Formula; Functional; Remark; Result
CaF₂(110) [Fm3̄m] on top of Ba₂ZnSb₂(010) [Ibam]; ML-r2SCAN+rVV10 with HSE06 band edges; -; valence band offset ΔEv (positive if lower in Ba₂ZnSb₂) -6.8 eV
P21/m ZrS3(001) on P63/mmc MoTe2(0001); ML-r2SCAN+rVV10 with HSE06 band edges; -; valence band offset ΔEv (positive if lower in MoTe₂) -1.4 eV
Fm-3m Na2O(110) on Pm-3m CsCl(100), fit 3; ML-r2SCAN+rVV10 with HSE06 band edges; -; valence band offset ΔEv (positive if lower in CsCl) 2.7 eV
NaCl(110) [Fm3̄m] on top of InS(100) [Pnnm]; ML-r2SCAN+rVV10 with HSE06 band edges; -; valence band offset ΔEv (positive if lower in InS) -1.3 eV
PdSe(001) [P4₂/mbc] on top of CuPN₂(100) [I4̄2d]; ML-r2SCAN+rVV10 with HSE06 band edges; -; valence band offset ΔEv (positive if lower in CuPN₂) 0.4 eV
GaP(110) [F4̄3m] on top of LaYO₃(100) [Pnma]; ML-r2SCAN+rVV10 with HSE06 band edges; -; valence band offset ΔEv (positive if lower in LaYO₃) 2.6 eV
P63mc AlN(11-20) on R-3m SmSI(0001); ML-r2SCAN+rVV10 with HSE06 band edges; 4f levels left out; valence band offset ΔEv (positive if lower in SmSI) 0.1 eV
P21/c La2SiO5(010) on P63/mmc BaNiO3(10-10); ML-r2SCAN+rVV10 with HSE06 band edges; -; valence band offset ΔEv (positive if lower in BaNiO₃) 0.0 eV
Cmc21 Si2N2O(110) on P-43m Cu3VS4(110); ML-r2SCAN+rVV10 with HSE06 band edges; -; valence band offset ΔEv (positive if lower in Cu₃VS₄) -1.4 eV
Sc₂S₃(001) [Fddd] on top of OsSb₂(010) [Pnnm]; ML-r2SCAN+rVV10 with HSE06 band edges; -; valence band offset ΔEv (positive if lower in OsSb₂) -0.6 eV
SeO₂(100) [P4₂/mbc] on top of Al₂O₃(011̄2) [R3̄c]; ML-r2SCAN+rVV10 with HSE06 band edges; -; valence band offset ΔEv (positive if lower in Al₂O₃) -1.2 eV
Pr₂O₂Te(102) [I4/mmm] on top of ZnO(101̄0) [P6₃mc]; ML-r2SCAN+rVV10 with HSE06 band edges; 4f levels left out; valence band offset ΔEv (positive if lower in ZnO) 2.1 eV